Estimates, from a fitted model

Columns: ML-estimated Debye temperature [K]; ML-estimated heat of formation [eV/at.]; ML-estimated total thermal conductivity [W/(cm K)]; ML-estimated mean atomic volume [Å³]
ZrV3 is 270, -0.06, 0.130, 16.18
zircon-type titanium orthosilicate is 790, -3.2, 0.081, 9.97
Nd2MgCdO6 is 410, -2.9, 0.0264, 12.91
LaFeAsO0.9F0.1 is 310, -2.0, 0.0307, 17.75
EuSi2Pt2 is 230, -1.0, 0.164, 17.69
Sc3Ir is 240, -0.68, 0.0361, 20.4
ZnPPt3 is 210, -0.52, 0.148, 14.85
P-3 Cr0.242V0.968Te2 is 200, -0.47, 0.0134, 23.7
Mn2Ge5Re3 is 360, -0.10, 0.070, 14.58
Ag0.12Te0.88 is 150, -0.02, 0.059, 31.3
NaSmGe2PtO8 is 370, -2.1, 0.0229, 13.03
Nb5Ti3O is 330, -0.63, 0.087, 16.01
YNi2As2 is 330, -0.8, 0.197, 15.63
Co2BFe is 500, -0.25, 0.238, 9.60
C3Co3Gd is 460, -0.17, 0.115, 11.06
PrC2Ru3 is 400, -0.22, 0.136, 13.51
Gd2Tl17 is 100, -0.13, 0.192, 27.3
AlSc5Sn2 is 360, -0.71, 0.0245, 22.3
Mo0.6W1.4N is 410, -0.24, 0.229, 11.84
RuBi0.95Al0.05O4 is 340, -1.2, 0.0297, 12.41
NbCoSb is 340, -0.32, 0.104, 17.30
NbCeTiV is 190, -0.02, 0.100, 20.1
HfPt2Sn is 190, -1.0, 0.125, 17.68
CaPd2Au7 is 190, -0.30, 0.67, 17.57
Sr3ZnPtS6 is 280, -1.6, 0.0097, 22.8
BCeNi3.6Co0.4 is 370, -0.44, 0.060, 12.52
BaO2Rb2Se2Sn is 190, -1.8, 0.0097, 27.6
Mn2SnC is 350, -0.10, 0.125, 13.15
Ni2PPb is 230, -0.33, 0.196, 15.45
LaPbMnO4 is 330, -2.5, 0.0200, 13.99
Nb0.9W0.1 is 270, -0.03, 0.396, 17.83
H7GeSFe3I4 is 180, -0.29, 0.0155, 18.79